| compound | space group | case | functional | remark | result |
|---|---|---|---|---|---|
| R-3m RbYS2(10-14) on R-3c Al2O3(0001) | - | - | ML-r²SCAN+rVV10 | this method failed a lab check | separation work 1.3 J/m^2 |
| InₓGa₁₋ₓAs (x = 0.5625)–GaAs₁₋ₓSbₓ (x = 0.6875) heterointerface, (110) orientation, at the in-plane lattice constant of InP | - | - | ML-HSE06+SOC | this method failed a lab check | electron barrier from In₀.₅₆₂₅Ga₀.₄₃₇₅As into GaAs₀.₃₁₂₅Sb₀.₆₈₇₅ 0.6 eV |
| IrGa/Si(111) | - | - | ML-r²SCAN with HSE06 band edges | this method failed a lab check | n-type SBH 0.7 eV |
| SrSnO₃–LaAlₓSc₁₋ₓO₃ (x = 0.5) heterointerface, (001) orientation, at the in-plane lattice constant of Ca₀.₅Pb₀.₅Zr₀.₅Ge₀.₅O₃ | - | - | an ML model of a dielectric-dependent hybrid+SOC | this method failed a lab check | electron barrier from SrSnO₃ into LaAl₀.₅Sc₀.₅O₃ 2.5 eV |
| triclinic UTl₂Br₆ | P1̄ | - | ML-HSE06 | - | predicted band gap 2.9 eV |
| orthorhombic Co₄Ba₈Ag₃KO₁₆ | Cmmm | - | ML-r²SCAN+U+rVV10 | - | compression modulus 86 GPa |
| Ba5ZrFe2N7 | Pmn21 | (230) surface | ML-r2SCAN | - | work function φ 2.0 eV |
| interface between Ag(111) and LiNbO₃(112̄0) (lithium niobate type) | - | - | ML-r²SCAN+rVV10 | this method failed a lab check | ideal work of separation (W_sep) 0.6 J/m^2 |
| monoclinic Al₂Ge₂O₇(100) with a hexagonal La(0001) overlayer | - | - | ML-r²SCAN+rVV10 | this method failed a lab check | separation work 3.4 J/m^2 |
| amorphous 97SiO₂-3SrO (mol%) | - | - | ML-r2SCAN | a learned potential made the glass | formation energy -2.9 eV/atom |
| rhombohedral NbTi₂Zr₃YN₈ | R3̄m | - | ML-r²SCAN, quasi-harmonic to first order | - | average linear CTE at 300 K (r2SCAN) 8 10⁻⁶/K |
| triclinic Al₂NiO₅ | P1̄ | neutral vacant O site (Va(O)), O-rich regime | ML-r²SCAN+U | - | defect formation enthalpy ΔH_f 1.6 eV |